{"compound": "nickel manganese tin oxide Ni2MnSnO6", "space_group": "R3", "method": "ML-hybrid DFT (HSE06)", "predicted bandgap energy [eV]": 2.65}
{"compound": "magnesium beryllium selenide MgBeSe2", "space_group": "P4122", "method": "ML-hybrid DFT (HSE06)", "predicted bandgap energy [eV]": 3.65}
{"compound": "Cs16Ag7Bi8RhI48", "space_group": "I4/m", "method": "ML-HSEsol", "predicted bandgap energy [eV]": 1.61}
{"compound": "bismuth scandium tantalum oxide Bi16Sc15TaO48", "space_group": "R3", "method": "ML-hybrid DFT (HSE06)", "predicted bandgap energy [eV]": 1.04}
{"compound": "HfMnCu20SnS24", "space_group": "C2", "method": "ML-hybrid DFT (HSE06)", "predicted bandgap energy [eV]": 0.00}
{"compound": "Co(NH3)6(SeCN)Cl2", "space_group": "C2/m", "method": "ML-hybrid DFT (HSE06)", "predicted bandgap energy [eV]": 4.26}
{"compound": "C16H38Br2N2O2", "space_group": "P-1", "method": "ML-hybrid DFT (HSE06)", "predicted bandgap energy [eV]": 6.41}
{"compound": "Nb3Sb40W2S9O6F20", "space_group": "P-43m", "method": "ML-hybrid DFT (HSE06)", "predicted bandgap energy [eV]": 0.69}
{"compound": "LiCd5As3Te", "space_group": "Ibca", "method": "ML-hybrid DFT (HSE06)", "predicted bandgap energy [eV]": 0.58}
{"compound": "Rb2Ga7GeTe8S3", "space_group": "R-3", "method": "ML-hybrid DFT (HSE06)", "predicted bandgap energy [eV]": 1.86}
{"compound": "ZrHSI", "space_group": "R3m", "method": "ML-hybrid DFT (HSE06)", "predicted bandgap energy [eV]": 2.40}
{"compound": "scandium gallium titanium oxide ScGaTiO6", "space_group": "P-31c", "method": "ML-hybrid DFT (HSE06)", "predicted bandgap energy [eV]": 2.92}